Estimates for ideal, clean interfaces

surrogate r²SCAN+rVV10 gives P63/m Nb3Se4(10-10) on Pm-3n Mo3Ga(100) a work of separation of 2.28 J m-2.

surrogate r²SCAN+rVV10 predicts that a film of Be2C(111) on La4Ti3O12(0001) has a work of separation of 1.68 J m-2.

surrogate r²SCAN+rVV10 predicts that a film of CaMg2Sb2(0001) on GaAs(111)A has a work of separation of 0.95 J m-2.

surrogate r²SCAN+rVV10 predicts that Pna21 LiB3O5(100) on Pnma YAlO3(100) has a work of separation of 1.66 J m-2.

surrogate r²SCAN+rVV10 predicts that Fm-3m NiSi2(110) on P63/mmc Ti2AlN(0001) has a work of separation of 4.47 J m-2.

surrogate r²SCAN+rVV10 gives a film of Pt2B(0001) on ThSe(100) a work of separation of 2.93 J m-2.

surrogate r²SCAN+rVV10 predicts that a film of Fe4N(100) on TiAlN2(110) [rock salt (100)] has a work of separation of 3.19 J m-2.

surrogate r²SCAN+rVV10 predicts that a film of VRh3(110) on hexagonal NbN(10-10) has a work of separation of 3.28 J m-2.

surrogate r²SCAN+rVV10 predicts that Pm-3m YZn(110) on R-3c Ni3C(01-12) has a work of separation of 3.77 J m-2.

surrogate r²SCAN+rVV10 gives a film of LuS(100) on Pm(0001) a work of separation of 1.61 J m-2.

surrogate r²SCAN+rVV10 predicts that a film of ZnCl2(100) on Rb2PbCl6(111) has a work of separation of 0.44 J m-2.

surrogate r²SCAN+rVV10 gives Pm-3m NiAl(110) on F-43m InP(111)B (remark: this method failed a lab check: work of separation) a work of separation of 1.85 J m-2.